Machine-learning estimates, not calculations

CuAl₂(101) [I4/mcm]/K₂HgO₂(001) [I4/mmm] junction by ML-r2SCAN+rVV10 (remark: this method failed a lab check: work of separation) → work of separation 0.56 J/m²
Pnma Cr3C(011) on P4/mmm TiAl(001) by ML-r2SCAN+rVV10 → work of separation 5.31 J/m²
Cu(001) bonded to HfC(110) by ML-r2SCAN+rVV10 (remark: this method has passed no lab check, and failed one on pairs that react) → work of separation 3.58 J/m²
Fm-3m ScB12(111) on P63/mmc Tc(10-10) by ML-r2SCAN+rVV10 → work of separation 5.86 J/m²
Fm-3m Rh(111) on I4/mmm VNi3(112) by ML-r2SCAN+rVV10 → work of separation 5.17 J/m²
NiAl(110) [Pm3̄m]/SrSnO₃(001) [Pnma] junction by ML-r2SCAN+rVV10 (remark: this method failed a lab check: work of separation) → work of separation 2.15 J/m²
Hf₃Te₂(001) [I4/mmm]/Pd₃Te₂(010) [Cmcm] junction by ML-r2SCAN+rVV10 → work of separation 0.71 J/m²
LuNbO₄(010) [C2/c]/RbAlF₄(001) [P4/mbm] junction by ML-r2SCAN+rVV10 → work of separation 0.21 J/m²